{"compound": "La2CoCuGa", "space_group": "P21/m", "method": "ML-r2SCAN", "plasma energy ħω_p [eV]": 2.37}
{"compound": "La2GeBi6Te12S4", "space_group": "P2_1/m, no. 11", "method": "ML-r²SCAN+rVV10", "electron effective mass m* [m₀]": 0.28}
{"compound": "SnIr2LaGe", "space_group": "P-6m2, no. 187", "method": "ML-r2SCAN", "bulk modulus B [GPa]": 147}
{"compound": "C10H16N6O", "space_group": "P-1, no. 2", "method": "ML-r²SCAN+rVV10", "electron effective mass m* [m₀]": 6.2}
{"compound": "Cu2Sb on Si(111)", "method": "ML-r²SCAN with HSE06 band edges", "remark": "this method failed a lab check", "n-type Schottky barrier [eV]": 0.56}
{"compound": "SrxCa1−xTiO3 (x = 0.5)/KxNa1−xTaO3 (x = 0.5) heterojunction, pseudomorphic on NdScO3(001)", "method": "an ML model of a dielectric-dependent hybrid + spin-orbit coupling", "remark": "this method failed a lab check", "conduction band offset ΔE_c (positive if lower in Sr0.5Ca0.5TiO3) [eV]": 0.01}
{"compound": "amorphous Ag7Sb7Ba86", "method": "ML-r²SCAN+rVV10", "remark": "a learned potential made the glass", "density [g/cm^3]": 4.69}
{"compound": "Pt(100)/Rb2PtS2(001) stack", "method": "ML-r²SCAN+rVV10", "remark": "this method failed a lab check", "work of interfacial separation [J/m²]": 0.79}
{"compound": "film of amorphous N0.8Zr0.2O2.4 on GaN", "method": "ML-r²SCAN with hybrid band edges", "remark": "a learned potential made the glass; this method failed a lab check", "conduction-band offset ΔE_c (N0.8Zr0.2O2.4 minus GaN) [eV]": 2.33}
{"compound": "Co2Ga9La9CaSi8", "space_group": "Immm, no. 71", "method": "ML-r2SCAN", "plasma energy ħω_p [eV]": 1.89}
{"compound": "Ca2Mg3Au2", "space_group": "Pm", "method": "ML-r2SCAN", "bulk modulus B [GPa]": 47.1}
{"compound": "MoTa2Na2TeO12 (130) surface", "space_group": "C2, no. 5", "method": "ML-r2SCAN", "γ_surf [J/m²]": 1.02}
{"compound": "amorphous Si0.463N0.537:H (5 at.% H, 2.984 g/cc)", "method": "ML-r2SCAN", "remark": "a learned potential made the glass", "static dielectric constant": 9.1}
{"compound": "Ga4AgLa5", "space_group": "P4/mmm, no. 123", "method": "ML-r2SCAN", "bulk modulus B [GPa]": 54}
{"compound": "InCa4LiAs4 (100) surface", "space_group": "P2_1, no. 4", "method": "ML-r2SCAN", "γ_surf [J/m²]": 0.69}
{"compound": "ZrScMgN3", "space_group": "C2/m, no. 12", "system": "Mg_Zr defect", "method": "ML-r²SCAN with HSE06 band edges", "remark": "further charges may be stable", "charge-state transition level (+/0) referenced to the VBM [eV]": 0.01}
{"compound": "calcium azide (Ca(N3)2)", "space_group": "Fddd, no. 70", "system": "300 K", "method": "ML-r2SCAN", "isotopically pure lattice thermal conductivity [W/(m·K)]": 2.31}
{"compound": "amorphous As–Te (14 at.% As and 86 at.% Te)", "method": "ML-r²SCAN with HSE06's shift", "remark": "a learned potential made the glass; this method failed a lab check", "estimated Tauc gap [eV]": 0.53}
{"compound": "Y2MoO6(110) with a TaB2(0001) overlayer", "method": "ML-r²SCAN+rVV10 with HSE06 band edges", "remark": "this method failed a lab check", "n-type Schottky barrier [eV]": 0.41}
{"compound": "ZrY2C2 (0001) surface", "space_group": "P-3m1, no. 164", "method": "ML-RPBE", "ΔE_H (RPBE) [eV]": -1.00}
{"compound": "AlAu6Ag3", "space_group": "P2_1/m, no. 11", "system": "gold–aluminum anti-site defect pair, charge: 0", "method": "ML-r2SCAN", "energy cost of swapping two nearby atoms [eV]": 0.02}
{"compound": "amorphous indium tungsten tin oxide (W/(In+W+Sn) = 0.11, Sn/(In+W+Sn) = 0.05)", "method": "ML-r²SCAN with HSE06's shift", "remark": "a learned potential made the glass; this method failed a lab check", "estimated Tauc gap [eV]": 2.77}
{"compound": "film of amorphous Si0.8P0.2O2.1 on monolayer MoS2", "method": "ML-r²SCAN with hybrid band edges", "remark": "a learned potential made the glass; this method failed a lab check", "conduction-band offset ΔE_c (Si0.8P0.2O2.1 minus MoS2) [eV]": 3.07}
{"compound": "spinel MgY2Te4", "method": "ML-r2SCAN", "average LTC at room temperature excluding isotope scattering, from r2SCAN Boltzmann transport calculations [W/(m·K)]": 3.6}
{"compound": "GaBiGeO5", "space_group": "C2/c, no. 15", "method": "ML-r2SCAN", "remark": "without LO-TO splitting", "highest optical phonon frequency at Γ [cm-1]": 804}
{"compound": "amorphous ZnBOx (Zn:B = 60:40)", "method": "ML-r2SCAN", "remark": "a learned potential made the glass", "static dielectric constant": 9.1}
{"compound": "Co–Fe–B glass (79 at.% Co, 14 at.% Fe and 7 at.% B)", "method": "ML-r2SCAN", "remark": "a learned potential made the glass", "density [g/cm^3]": 8.52}
{"compound": "Hf6Ge (0001) surface", "space_group": "P6_3/m, no. 176", "method": "ML-r2SCAN", "γ_surf [J/m²]": 1.96}
{"compound": "zinc orthotitanate (Zn2TiO4)", "space_group": "C2/m, no. 12", "method": "ML-r²SCAN0", "formation energy [eV per atom]": -2.38}
{"compound": "Cs4MnNp3O12", "space_group": "Pbcn", "method": "ML-r2SCAN", "effective hole mass [m₀]": 11.3}
{"compound": "AgNbO3/KTaO3 heterojunction, pseudomorphic on SrTiO3(001)", "method": "an ML model of a dielectric-dependent hybrid + spin-orbit coupling", "remark": "this method failed a lab check", "conduction band offset ΔE_c (positive if lower in AgNbO3) [eV]": 0.61}
{"compound": "amorphous SiO2/HfO2 with an oxide layer of 75% Pr and 25% Sc", "method": "ML-r2SCAN", "remark": "a learned potential made the glass; this method failed a lab check; the HfO2 is largely crystalline", "threshold voltage shift [V]": -0.518}